K2ZnCl4 (space group Pnma) by ML-r2SCAN meta-GGA → estimated change in band gap per unit volumetric strain -1.00 eV
Cu2CdTiTe4 (space group P-4m2) by ML-r2SCAN meta-GGA → estimated change in band gap per unit volumetric strain 0.50 eV